Estimates from a network trained on simulations (not calculations).

[ML-r2SCAN+rVV10 with HSE06 band edges] tetragonal TaAs(103)/rhombohedral InF₃(01-12) stack, coincidence cell 2 (remark: this method failed a lab check): electron Schottky barrier = 0.65 eV
[ML-r2SCAN+rVV10 with HSE06 band edges] fcc Th(100)/orthorhombic Ag₂SO₄(111) stack (remark: this method failed a lab check): electron Schottky barrier = 0.40 eV